Surrogate-model predictions

When monoclinic Ti8Se3(20-1) grown on tetragonal Pt2Si(112) is calculated with ML-r2SCAN+rVV10, the work of separation is 4.34 J/m².
We ran ML-r2SCAN+rVV10 on rhombohedral Ba3As2O8(0001) grown on trigonal HfSe2(0001) and found that its work of separation is 0.27 J/m².
When trigonal PtSe2(0001) grown on orthorhombic Ba2ZnAs2(110) is calculated with ML-r2SCAN+rVV10 (remark: this method failed a lab check: work of separation), the work of separation is 0.6 J/m².
When Fm-3m NdTe(100) on I41/amd Zr9S2(001) is calculated with ML-r2SCAN+rVV10, the work of separation is 1.78 J/m².